amorphous Si₆₂H₁₇C₂₁ (density 2.053 g/cm³) by ML-r²SCAN+rVV10 (remark: a learned potential made the glass) -> formation energy per atom 0.3 eV atom⁻¹
potassium tantalate/strontium stannate on K₀.₅Ag₀.₅TaO₃(001) by an ML model of a dielectric-dependent hybrid + spin-orbit coupling (remark: this method failed a lab check) -> conduction band discontinuity ΔE_c (positive if higher in SrSnO₃) 0.3 eV
Pd₃Ni₂Ga₄ [C2/m] by ML-r2SCAN -> modulus of rigidity (G) 46 GPa
ScMnZn₄ [F4̄3m], (100) facet by ML-r2SCAN -> work function Φ 4.1 eV
Nd2CdInCu [P-3] by ML-r2SCAN -> electron-phonon resistivity at 300 K 100 μΩ cm
C₂₄H₂₂Mn₃N₂₈ [C2] by ML-TASK -> predicted energy band gap 1.4 eV
cubic strontium fluoride (110) grown on rhombohedral CuRhO₂(011̄2) by ML-r²SCAN+rVV10 with HSE06 band edges -> valence band discontinuity ΔE_v (positive if higher in SrF₂) -4.1 eV
CoRh₂ [Pnma] by ML-r2SCAN -> modulus of rigidity (G) 106 GPa
amorphous Si87Zr13 oxynitride with 62% N by ML-r²SCAN+rVV10 (remark: a learned potential made the glass) -> formation energy per atom -1.8 eV atom⁻¹
ordered Ba₀.₁₂₅Sr₀.₈₇₅Pt [Cmmm], (110) facet by ML-BEEF-vdW, on RPBE's structures -> CO adsorption energy (BEEF-vdW) -1.5 eV
amorphous 89Bi₂O₃–11Ta₂O₅ (mol%) by ML-r²SCAN with HSE06's shift (remark: a learned potential made the glass; this method failed a lab check) -> predicted E_Tauc 3.2 eV
TiH2 on AlAs(110) by ML-r2SCAN -> interfacial energy per unit area (γ_int) 1.2 J/m2
LiGaSe₂ [I4̄2d], (110) facet by ML-r²SCAN+rVV10 -> ionization potential 6.3 eV
La₄TaO₅ [I4] by ML-r2SCAN -> modulus of rigidity (G) 58 GPa
cubic cadmium sulfide (110) grown on hexagonal yttrium iodide (101̄0) by ML-r²SCAN+rVV10 with HSE06 band edges -> valence band discontinuity ΔE_v (positive if higher in CdS) 0.0 eV
ordered Mg₀.₅Cd₀.₅GeSb₂ [I4̄], antisite Mg on the Cd sublattice, at the chemical potential limit most favorable to the defect by ML-r²SCAN+rVV10 with HSE06 band edges (remark: further charges may be stable) -> formation energy (E_F = E_g/2) 0.0 eV
amorphous 54.9MgO–22In₂O₃–23.2SnO₂ (mol%) by ML-r2SCAN (remark: a learned potential made the glass) -> zero-frequency dielectric constant 14
vanadium nitride (100)/1L-Bi₂Se₃ contact by ML-r²SCAN+rVV10 with HSE06 band edges (remark: this method failed a lab check) -> n-type barrier height -0.9 eV
amorphous Si₀.₈₆La₀.₀₈Y₀.₀₆O₁.₁₅₃N₀.₅₁₈ by ML-r2SCAN (remark: a learned potential made the glass) -> formation energy per atom -2.4 eV atom⁻¹
ZrCu₂Zn [Fm3̄m], (111) facet by ML-r2SCAN -> specific surface energy 1.9 J/m2
Li₃Tm₄S₈ [P3̄m1], (011̄1) facet by ML-r²SCAN+rVV10 -> specific surface energy 0.6 J/m2
Nd5NSe4 [R-3m], neutral N vacancy, N-rich by ML-r2SCAN -> defect formation energy 3.5 eV
Ba₃Al₇In₂As₉ [Cc] by ML-r²SCAN+rVV10 -> predicted energy band gap 0.9 eV
La₂Cu₃Ga [Pmm2] by ML-r2SCAN -> unscreened plasma frequency 3.7 eV